These calculated values have been blurred a little, so none is exact.

The approximate HSE06 + spin-orbit coupling valence band step from AlN to GaN for gallium nitride/aluminum nitride grown on Al0.9375Ga0.0625N(0001) (remark: this method failed a lab check: barrier for holes) is 0.9 eV.
Here the valence band step from CaHfO3 to SrHfO3 for strontium hafnate/calcium hafnate grown on SrHfO3(001) is given by approximate dielectric-dependent hybrid + spin-orbit coupling as -0.01 eV.
The approximate HSE06 + spin-orbit coupling prediction for the valence band step from ZnS to Zn0.875Mg0.125S of Zn0.875Mg0.125S/ZnS on ZnS0.9375Se0.0625(001) is -0.12 eV.
Modelling SrHf0.5Ti0.5O3/lanthanum scandate grown on SrHf0.5Ti0.5O3(001) with approximate dielectric-dependent hybrid + spin-orbit coupling, one finds that the valence band step from LaScO3 to SrHf0.5Ti0.5O3 is about 0.03 eV.
Question: For β-Ga2O3/β-Al0.5In0.25Ga1.25O3 grown on β-Al0.5In0.25Ga1.25O3(010) (remark: this method failed a lab check: barrier for holes), what is the valence band step from β-Al0.5In0.25Ga1.25O3 to β-Ga2O3 in approximate dielectric-dependent hybrid + spin-orbit coupling? Answer: about -0.30 eV.
Question: For β-Al0.25In0.25Ga1.5O3/β-AlIn0.25Ga0.75O3 grown on β-Ga2O3(001) (remark: this method failed a lab check: barrier for holes), what is the valence band step from β-AlIn0.25Ga0.75O3 to β-Al0.25In0.25Ga1.5O3 in approximate dielectric-dependent hybrid + spin-orbit coupling? Answer: 0.29 eV.
As for germanium/AlAs0.6875P0.3125 grown on Ge(110), the valence band step from AlAs0.6875P0.3125 to Ge with approximate HSE06 + spin-orbit coupling comes out at about 1.40 eV.
Here the valence band step from InAs0.625P0.0625Sb0.3125 to In0.375Ga0.625As0.1875Sb0.8125 for In0.375Ga0.625As0.1875Sb0.8125/InAs0.625P0.0625Sb0.3125 on InAs(001) is given by approximate HSE06 + spin-orbit coupling as about 0.33 eV.
In the approximate HSE06 + spin-orbit coupling description of AlN/In0.125Al0.5Ga0.375N on AlN(0001) (remark: this method failed a lab check: barrier for holes), the valence band step from In0.125Al0.5Ga0.375N to AlN is about -0.43 eV.
Using approximate HSE06 + spin-orbit coupling, we find that the valence band step from Hg0.375Cd0.625Te to CdTe for cadmium telluride/Hg0.375Cd0.625Te grown on CdTe(001) is -0.24 eV.
Evaluating the valence band step from CaTi0.75Ge0.25O3 to YScO3 for yttrium scandate/CaTi0.75Ge0.25O3 grown on SrTiO3(001) with approximate dielectric-dependent hybrid + spin-orbit coupling gives 0.03 eV.
Next is SrZr0.25Sn0.75O3/lanthanum scandate grown on LaScO3(001), where approximate dielectric-dependent hybrid + spin-orbit coupling puts the valence band step from LaScO3 to SrZr0.25Sn0.75O3 at about -0.6 eV.
